# Values estimated by a neural network for materials that may not exist

Task: estimate the ML-DFT-r2SCAN result for Ge3Ir2La2Zn [P-42m, tetragonal].
Answer: visible light transmittance of a 10 nm film 31.4 %

Q: What does ML-DFT-r2SCAN give for Ca3Ni4Sn4 [Immm, orthorhombic]?
A: The visible light transmittance of a 10 nm film is 38.9 %.

Q: What does ML-DFT-r2SCAN give for Be2CCrLaRh [I-4m2, tetragonal]?
A: The visible light transmittance of a 10 nm film is 25.2 %.

Task: estimate the ML-DFT-r2SCAN result for AlIn4La15 [P2/m, monoclinic].
Answer: visible light transmittance of a 10 nm film 21.0 %

Q: What does ML-DFT-r2SCAN give for AlCa8CuSb3 [C2/m, monoclinic]?
A: The visible light transmittance of a 10 nm film is 45.3 %.

Q: What does ML-DFT-r2SCAN give for Ba2CuPt2Y8 [P4mm, tetragonal]?
A: The visible light transmittance of a 10 nm film is 33.7 %.

Task: estimate the ML-DFT-r2SCAN result for AsScSeY [R3m, rhombohedral].
Answer: visible light transmittance of a 10 nm film 54.8 %

Task: estimate the ML-DFT-r2SCAN result for In2NNi4 [I4_1/amd, tetragonal].
Answer: visible light transmittance of a 10 nm film 33.3 %

Task: estimate the ML-DFT-r2SCAN result for AgGa6Mg5 [Immm, orthorhombic].
Answer: visible light transmittance of a 10 nm film 16.3 %

Q: What does ML-DFT-r2SCAN give for ScAl2Rh5 [Pbam]?
A: The visible light transmittance of a 10 nm film is 18.8 %.

Q: What does ML-r²SCAN+rVV10 give for Ca6CuP [C2/m, monoclinic]?
A: The visible light transmittance of a 10 nm film is 60.4 %.

Task: estimate the ML-r²SCAN+rVV10 result for InLa3Sb [Fmmm, orthorhombic].
Answer: visible light transmittance of a 10 nm film 29.2 %

Task: estimate the ML-DFT-r2SCAN result for CaCu4Nb6 [P-6m2, hexagonal].
Answer: visible light transmittance of a 10 nm film 19.6 %

Task: estimate the ML-DFT-r2SCAN result for Au5Ru4Y [P4/mmm, tetragonal].
Answer: visible light transmittance of a 10 nm film 18.6 %

Q: What does ML-DFT-r2SCAN give for NPtTa2Zn [P2_1/m, monoclinic]?
A: The visible light transmittance of a 10 nm film is 21.7 %.

Task: estimate the ML-DFT-r2SCAN result for Sc3Si2 [P4/mbm, tetragonal].
Answer: visible light transmittance of a 10 nm film 28.2 %

Task: estimate the ML-DFT-r2SCAN result for AuInMn2 [I4/mmm, tetragonal].
Answer: visible light transmittance of a 10 nm film 27.0 %

Q: What does ML-DFT-r2SCAN give for La2Pt3Sb2 [C2/m]?
A: The visible light transmittance of a 10 nm film is 29.6 %.

Task: estimate the ML-DFT-r2SCAN result for Hf2NbRh5 [Pbam, orthorhombic].
Answer: visible light transmittance of a 10 nm film 19.4 %

Q: What does ML-DFT-r2SCAN give for BaInSn [P3m1, trigonal]?
A: The visible light transmittance of a 10 nm film is 31.4 %.

Task: estimate the ML-DFT-r2SCAN result for Al5HfTb4 [I4/mmm, tetragonal].
Answer: visible light transmittance of a 10 nm film 18.0 %

Q: What does ML-DFT-r2SCAN give for AgMn2Pd9 [P4/mmm, tetragonal]?
A: The visible light transmittance of a 10 nm film is 23.5 %.

Task: estimate the ML-DFT-r2SCAN result for Ba2ZrCa [Immm].
Answer: visible light transmittance of a 10 nm film 36.7 %

Task: estimate the ML-DFT-r2SCAN result for Cu19Ga20Mg2Rh3 [P2_1/m, monoclinic].
Answer: visible light transmittance of a 10 nm film 19.4 %

Task: estimate the ML-r²SCAN+rVV10 result for AsLaLuS [R3m, rhombohedral].
Answer: visible light transmittance of a 10 nm film 71.7 %

Task: estimate the ML-DFT-r2SCAN result for Ca3Hf12Pd4Sb8Sr9 [P4/nmm, tetragonal].
Answer: visible light transmittance of a 10 nm film 38.3 %

Q: What does ML-DFT-r2SCAN give for Ag3Pd2Y [P6/mmm, hexagonal]?
A: The visible light transmittance of a 10 nm film is 36.9 %.

Q: What does ML-DFT-r2SCAN give for Hf2Au9Sb [P4/mmm]?
A: The visible light transmittance of a 10 nm film is 23.8 %.

Q: What does ML-DFT-r2SCAN give for Zr9Sc6Al2Ga5Ir [P212121]?
A: The visible light transmittance of a 10 nm film is 25.4 %.

Task: estimate the ML-r²SCAN+rVV10 result for Bi5InY4 [Immm, orthorhombic].
Answer: visible light transmittance of a 10 nm film 29.8 %

Task: estimate the ML-DFT-r2SCAN result for Al8CoIr2Zn [P4/mmm, tetragonal].
Answer: visible light transmittance of a 10 nm film 29.5 %

Q: What does ML-DFT-r2SCAN give for InIrMgZn [Pmmm, orthorhombic]?
A: The visible light transmittance of a 10 nm film is 35.2 %.